Machine-learning estimates, not calculations

Q: What does ML-HSE give for Mg migration by the interstitial mechanism in C [Fd-3m] (diamond-cubic, charge 0)?
A: The migration barrier is 1.82 eV.